1. (010)-oriented LiMgBS3 surface (Cc, monoclinic): ML-r²SCAN+rVV10 surface energy 0.5 J m-2
2. Ru3Ir on amorphous Al2O3 with 7 O/nm² between them: ML-DFT (r2SCAN) (remark: a learned potential made the glass; this method failed a lab check) Φm,eff 6.1 eV